ML-HSE06 predicts that the gadolinium bismuth iron oxide GdBiFe2O6 (P2_1/m, no. 11) has a predicted band gap of 3.14 eV.

ML-HSE06 predicts that Be2PtSeCl6 (P1, no. 1) has a predicted band gap of 2.75 eV.

ML-HSE06 predicts that Na4Zr2Si3O12 (Pbam, no. 55) has a predicted band gap of 5.98 eV.

ML-HSE06 gives C10H40Mn2N10S6Sn2 (P-1) a predicted band gap of 3.08 eV.